Cs$_{5}$Cr$_{2}$I$_{2}$Br$_{9}$ exhibits an ML-estimated elastic constant C12 of 7.7 gigapascals.